About these data: all values are estimated by a machine-learned model of the named method and are neither calculated nor measured. Some random noise has been added.

For a film of Cu(001) on α-MoB-type MoB(112) with Ti at a dose of 3.9e14 cm^-2 at the interface (remark: this method has passed no lab check, and failed one on pairs that react), we find the estimated r2SCAN+rVV10 relaxed adhesion energy (work per area to split the interface, minimized over which surface keeps the impurity) to be 3.96 J/m2.
The short answer is that the estimated r2SCAN+rVV10 relaxed separation work (lower of the values for leaving the impurity on the film or on the substrate) for the RuAl(110)/ζ-Fe2N-type Mo2C(111) interface after the addition of 8.2 atoms/nm² of H (remark: this method has passed no lab check, and failed one on pairs that react) is about 2.8 J/m².
In the case of the Ir(001)/rhombohedral perovskite-type LaAlO3(11-20) interface after the addition of 3.3e14 H atoms per square centimetre (remark: this method failed a lab check: a work of adhesion's change between two substrates), the impurity-modified work of separation from estimated r2SCAN+rVV10 is about 1.48 J/m².
Evaluating the interfacial work of separation (both surfaces relaxed, impurity retained by the one that binds it more strongly) for the interface between Ta(110) and Ti-ended Mn5Si3-type Ti5Si3(0001) containing 3.5 C atoms per square nanometre (remark: this method has passed no lab check, and failed one on pairs that react) with estimated r2SCAN+rVV10 gives about 3.36 J/m².
Estimated work of separation after relaxation for the W(110)/Ti-ended Mn5Si3-type Ti5Si3(0001) junction incorporating C at a dose of 8.4e14 cm^-2 (remark: this method has passed no lab check, and failed one on pairs that react) (estimated r2SCAN+rVV10): 3.9 J/m2.
For Pt(111) on rutile-type TiO2(110) with O at a dose of 9.1e14 cm^-2 trapped beneath the film (remark: this method failed a lab check: a work of adhesion's change between two substrates), the estimated r2SCAN+rVV10 relaxed work of separation (impurity left on the energetically preferred surface) is 0.5 J/m².
Using estimated r2SCAN+rVV10, we find that the relaxed work of adhesion for the interface between Re(0001) and NbN(001) (rock salt structure) containing 4.1 H atoms per square nanometre (remark: this method has passed no lab check, and failed one on pairs that react) is 2.5 J/m².
Our estimated r2SCAN estimate of the work of separation for Ag(001) on Al2O3(0001) (corundum structure) with S impurities at 6.1e14 cm⁻² trapped beneath the film (remark: not checked against measurements) is about 0.4 J/m².
In the case of the Rh(111)/LaAlO3(10-14) (rhombohedral perovskite structure) interface after the addition of Cl impurities at 8.2e14 cm⁻² (remark: not checked against measurements), the relaxed interfacial work of separation from estimated r2SCAN is about 0.2 J/m².
